Estimated by a model fitted to DFT

compound & theory & remark & result \\
\hline
Cu(111)–HfO$_2$(210) (polar orthorhombic hafnia structure) interface & surrogate r2SCAN+rVV10 & this method failed a lab check: a work of adhesion's change between two substrates & work of interfacial separation per unit area 1.17 J m-2 \\
trigonal HfTe$_2$(0001) deposited on cubic YSe(100) & surrogate r2SCAN+rVV10 & - & interface separation energy 0.74 J m-2 \\